# Approximate values from a learned model for real and hypothetical materials (not first-principles results)

Th₃Al₃In₆Fe₆C₇ [Cmcm] by ML-DFT-r2SCAN => predicted energy gap 0.0 eV
K2PtBr6 [Fm-3m] by ML-G0W0 with spin-orbit coupling => predicted energy gap 2.8 eV
ordered Ge₀.₂₅Sn₀.₇₅O₂ [Immm], neutral point defect V_Ge, Ge-rich regime by ML-DFT-r2SCAN => defect formation enthalpy ΔHf 12.0 eV
Cu₂MgSiTe₃Se [Cm] by ML-DFT-r2SCAN => bulk elastic modulus 55 GPa
amorphous Y₀.₆₂Hf₀.₃₈O₁.₆₉ by ML-r²SCAN+rVV10 (remark: a learned potential made the glass) => Young's modulus E 125 GPa
AgCuAl₂Te₄ [I-4] by ML-DFT-r2SCAN => heat of formation -0.4 eV/atom
Ru(0001) on Mg-ended KMgF3(001) (cubic perovskite structure) by ML-r²SCAN+rVV10 with HSE06 band edges => n-type Schottky barrier height 4.7 eV
WFeRh₂ [Cmcm], (110)-oriented surface by ML-DFT-r2SCAN => E_vac − EF 4.5 eV